Output of a DFT surrogate

We ran ML-r2SCAN on AgHf2(PO4)3 [R-3c, no. 167] and found that its bulk modulus B is 127 GPa. We ran ML-r2SCAN on Mn3InNi6O10 [P4_332, no. 212] and found that its saturation magnetic polarisation Js is 0.08 T.